Estimated by a model fitted to DFT

[ML-predicted r2SCAN+rVV10] monoclinic BiVO4(010) on tetragonal Cu2ZnGeS4(001): interfacial work of separation = 0.77 J m⁻²
[ML-predicted r2SCAN+rVV10] orthorhombic CrB(111) on cubic TiRu(110): interfacial work of separation = 5.02 J m⁻²
[ML-predicted r2SCAN+rVV10] monoclinic MoO2(100) on cubic VN(100): interfacial work of separation = 1.83 J m⁻²
[ML-predicted r2SCAN+rVV10] P21/m Ir4Si5(001) on Pnma Li3PO4(100) (remark: this method failed a lab check: work of separation): interfacial work of separation = 0.63 J m⁻²
[ML-predicted r2SCAN+rVV10] cubic ZrN(100) on cubic TiIr3(110): interfacial work of separation = 3.42 J m⁻²
[ML-predicted r2SCAN+rVV10] body-centered tetragonal In(110) on rhombohedral CaCN2(11-20) (remark: this method failed a lab check: work of separation): interfacial work of separation = 0.52 J m⁻²
[ML-predicted r2SCAN+rVV10] C2/m Pt3Si(110) on I41/amd YSi2(001): interfacial work of separation = 3.66 J m⁻²
[ML-predicted r2SCAN+rVV10] orthorhombic NiGe(101) on FeB-type ZrGe(001): interfacial work of separation = 2.65 J m⁻²
[ML-predicted r2SCAN+rVV10] cubic YSb(100) on tetragonal BaNb4O6(001): interfacial work of separation = 1.37 J m⁻²
[ML-predicted r2SCAN+rVV10] Pd(111)/CaWO4(112) (scheelite type) stack (remark: this method failed a lab check: a work of adhesion's change between two substrates): interfacial work of separation = 0.8 J m⁻²
[ML-predicted r2SCAN+rVV10] I4/mmm NbPd3(101) on Pnma Sn2S3(001) (remark: this method failed a lab check: work of separation): interfacial work of separation = 3.27 J m⁻²
[ML-predicted r2SCAN+rVV10] hexagonal WC(10-10) on L12 NbIr3(110): interfacial work of separation = 5.36 J m⁻²
[ML-predicted r2SCAN+rVV10] hexagonal InGaO3(11-20) on zinc-blende BeTe(110): interfacial work of separation = 0.98 J m⁻²
[ML-predicted r2SCAN+rVV10] body-centered tetragonal In(101) on SiO2(001) (I-42d) (remark: this method failed a lab check: work of separation): interfacial work of separation = 1.26 J m⁻²
[ML-predicted r2SCAN+rVV10] I41md TaP(103) on P63/mcm Ti5Si3(10-10): interfacial work of separation = 3.79 J m⁻²
[ML-predicted r2SCAN+rVV10] cubic V3Ge(100) on cubic Cs2SnCl6(100) (remark: this method failed a lab check: work of separation): interfacial work of separation = 0.44 J m⁻²
[ML-predicted r2SCAN+rVV10] oP10-CrB4(101) on cubic La(100): interfacial work of separation = 3.59 J m⁻²
[ML-predicted r2SCAN+rVV10] tetragonal BaZrN2(001) on tetragonal CuGaS2(110): interfacial work of separation = 0.61 J m⁻²
[ML-predicted r2SCAN+rVV10] Pmmn Cu3Al(001) on P63/mmc CuS(0001): interfacial work of separation = 1.71 J m⁻²
[ML-predicted r2SCAN+rVV10] cubic LaSn3(110) on cubic SiC2N4(100) (remark: this method failed a lab check: work of separation): interfacial work of separation = 1.03 J m⁻²
[ML-predicted r2SCAN+rVV10] cubic HfRu(111) on orthorhombic BaSi2O5(100) (remark: this method failed a lab check: work of separation): interfacial work of separation = 1.12 J m⁻²
[ML-predicted r2SCAN+rVV10] Pm-3m RuAl(110) on I4/m Ti5Te4(110): interfacial work of separation = 1.98 J m⁻²
[ML-predicted r2SCAN+rVV10] Pm-3m LuPd(111) on P21 Te2O5(001) (remark: this method failed a lab check: work of separation): interfacial work of separation = 3.22 J m⁻²
[ML-predicted r2SCAN+rVV10] orthorhombic perovskite NaMgF3(010) on cubic AlP(100): interfacial work of separation = 1.25 J m⁻²
[ML-predicted r2SCAN+rVV10] monoclinic Pt5Se4(001) on tetragonal V3B2(201): interfacial work of separation = 2.77 J m⁻²
[ML-predicted r2SCAN+rVV10] β-W(100) on cubic ZrB12(110): interfacial work of separation = 5.65 J m⁻²
[ML-predicted r2SCAN+rVV10] P4/nmm InBi(001) on P63/mmc RhTe(10-10): interfacial work of separation = 0.39 J m⁻²
[ML-predicted r2SCAN+rVV10] bcc V(110) on monoclinic Hf2Te(100): interfacial work of separation = 2.81 J m⁻²
[ML-predicted r2SCAN+rVV10] TiSi2(111) (Fddd) on cubic Ir(100): interfacial work of separation = 5.09 J m⁻²
[ML-predicted r2SCAN+rVV10] Sr(001)/Sn-terminated Zr2SnC(0001) (211 MAX type) stack (remark: this method has passed no lab check, and failed one on pairs that react): interfacial work of separation = 2.04 J m⁻²
[ML-predicted r2SCAN+rVV10] L12 ScRh3(100) on fcc Ag(100): interfacial work of separation = 3.03 J m⁻²
[ML-predicted r2SCAN+rVV10] cubic Mo3Si(110) on cubic RuAl(100): interfacial work of separation = 5.85 J m⁻²